Ac4La2Mg3Ni3O18 [P2] was studied in ML-r2SCAN+U and HSE06, where its ε_inf equals 5.6.

Within ML-r2SCAN and r2SCAN+rVV10, RbLi3WSe3S [C2/m] is found to have an ε_inf of 4.9.

Within ML-HSE06, La16Ti8Zn7CdO48 [P-1] is found to have an ε_inf of 4.7.

Within ML-r2SCAN, Sr3Ga2Pt4O14 [C2] is found to have an ε_inf of 5.0.

Ni3As2P2Pt3Se16 [Pnnm] was studied in ML-r2SCAN, where its ε∞ (r2SCAN) equals 13.

Sc4Ti3O12 [P2_12_12] was studied in ML-HSE06, where its ε_inf equals 4.8.

NaSrInSi2O7 [P2_1/m] was studied in ML-HSE06, where its ε_inf equals 2.8.

Within ML-HSE06, Ca4SbPS [I4mm] is found to have an ε_inf of 7.0.

Within ML-r2SCANh, LaScN2 [R-3m] is found to have an ε_inf of 9.

Within ML-HSE06, CsPbMoF6 [Imma] is found to have an ε_inf of 2.5.

Rb4LaGePO8 [P-1] was studied in ML-r2SCAN, where its ε_inf equals 2.8.

Pb8Y6OF32 [R-3] was studied in ML-HSE06, where its ε_inf equals 2.9.

Within ML-r2SCAN, BaCuGaF7 [P2_1/c] is found to have an ε_inf of 2.5.

Within ML-r2SCAN, Sn2O(SeO4) [P-421c] is found to have an ε∞ (r2SCAN) of 4.0.

Within ML-HSE06, Be2Ga3BO8 [R3] is found to have an ε_inf of 3.0.

ThHf7O16 [P1] was studied in ML-r2SCAN, where its ε_inf equals 4.6.

Within ML-r2SCAN, Li4Ca3Ge2N6 [P2/c] is found to have an ε∞ (r2SCAN) of 5.0.

AgLuSi2O6 [C2/c] was studied in ML-HSE06, where its ε_inf equals 3.1.

Within ML-r2SCAN, benitoite-type BaTiGe3O9 is found to have an ε∞ (r2SCAN) of 3.4.

Within ML-r2SCAN and r2SCAN+rVV10, K6EuHgSb2I14 [C2/c] is found to have an ε_inf of 4.2.

pyrochlore Nd2Sn2O7 was studied in ML-r2SCAN, where its ε∞ (r2SCAN) equals 4.2.

Within ML-r2SCAN, NH4ZnBr3 [P1] is found to have an ε∞ (r2SCAN) of 3.0.

Within ML-r2SCAN, BeZn3Hg13S17 [P1] is found to have an ε_inf of 8.

Within ML-r2SCAN, Co3IrSb4S4 [R-3] is found to have an ε_inf of 19.